Surrogate-model predictions

1. wurtzite GaN, Cd on Ga's site next to Zn on Ga's site: ML-predicted HSE06 (remark: shallow levels aren't counted) -1/-2 charge-state transition energy above the VBM 1.23 eV
2. bulk 2H-MoS2, Ga at a S site paired with a Si_Mo substitution: estimated HSE06 (remark: shallow levels aren't counted) transition level for +1/0 relative to the VBM 0.07 eV
3. polar orthorhombic HfO2, Si replacing a Hf atom beside substitutional Be on the Hf sublattice: surrogate HSE06 (remark: shallow levels aren't counted) transition level above valence band (-2/-4) 5.34 eV
4. 4H-SiC [P63mc], F_i-Fe_i pair: ML-predicted HSE06 (remark: shallow levels aren't counted) +1/0 thermodynamic level (from VBM) 1.03 eV
5. zinc-blende CdTe, F_Te substitution beside Cl on the Te site: ML-estimated HSE06 (remark: shallow levels aren't counted) +2/0 thermodynamic level (from VBM) 1.21 eV
6. rhombohedral LaAlO3 [R-3c], nearest-neighbor pair of Li in place of one Al atom and Hf on the Al site: ML-HSE06 (remark: shallow levels aren't counted) +1/-1 level relative to the VBM 0.77 eV
7. β-Si3N4 [P63/m], Y on Si's site next to interstitial O: ML-HSE06 (remark: shallow levels aren't counted) location of ε(-1/-2) above the valence band edge 3.33 eV
8. zinc-blende AlAs, Hf in place of one Al atom paired with a Na atom at an interstitial site: ML-HSE06 (remark: shallow levels aren't counted) energy of the +2/+1 transition above the valence band top 1.56 eV
9. hexagonal La2O3, Ge on La's site next to Mn on La's site: ML-predicted HSE06 (remark: shallow levels aren't counted) 0/-2 level, VBM-referenced 3.46 eV
10. 2H-AlN, Na_i defect as a nearest neighbour of the V_N defect: estimated HSE06 (remark: shallow levels aren't counted) +2/+1 charge-state transition energy above the VBM 3.21 eV
11. hexagonal BN, Li on B's site next to Si on B's site: ML-estimated HSE06 (remark: shallow levels aren't counted) E(-2/-3) − E_VBM 5.17 eV
12. ZB InP, interstitial Cr atom with one C atom in an interstitial position as its nearest neighbour: ML-HSE06 (remark: shallow levels aren't counted) position of the +2/+1 level above the VBM 0.31 eV
13. bixbyite Sc2O3, nearest-neighbour pair of Be at a site normally held by Sc and substitutional Na on the Sc site: ML-predicted HSE06 (remark: shallow levels aren't counted) +1/0 level relative to the VBM 0.8 eV
14. cuprite Cu2O, first-neighbour pair formed by a single I atom replacing O and Al substituting for Cu: ML-estimated HSE06 (remark: shallow levels aren't counted) transition level above valence band (+3/+2) 0.23 eV
15. bixbyite In2O3, As on the O site paired with Ga at an In site: surrogate HSE06 (remark: shallow levels aren't counted) transition level above valence band (+1/0) 2.13 eV
16. rutile TiO2, V_O vacancy beside W in place of one Ti atom: surrogate HSE06 (remark: shallow levels aren't counted) position of the 0/-1 level above the VBM 3.28 eV